Estimates, from a fitted model

For each compound: ML-estimated thermal conductivity λ [W m⁻¹ K⁻¹]; ML-estimated shear modulus [gigapascals]; ML-estimated incompressibility [GPa]; ML-estimated volume per atom [Å³]
BaSnO2 | 2.0 25.3 51 20.1
CaHgF3 | 1.5 24.3 67 15.60
Cd2SnS4 | 1.4 19.0 48.6 23.5
KYbTe2 | 1.4 15.8 33.1 34.1
As3N5 | 21 44.2 55 13.68
GeS0.2Se0.8 | 1.4 20.4 37.4 22.3
Na0.7Li0.3F | 8 33.0 52 11.22
Ba2Bi10O17 | 1.1 27.5 49.4 17.34
Pr2Se0.5S0.5O2 | 4.7 53 106 19.05
EuH3 (No. 62) | 4.8 28.5 38.0 11.56
Cd2Ga2S5 | 2.1 21.0 53 22.1
Rb2Zn6O7 | 3.8 37.7 96 13.82
SrLi4O3 | 6.0 57 80 10.60
Na2TiAg2S4 | 0.73 14.9 33.5 22.0
Cs3Bi2Br6Cl3 | 0.22 7.3 13.3 36.9
K2YMnF8 | 1.7 24.4 52 15.04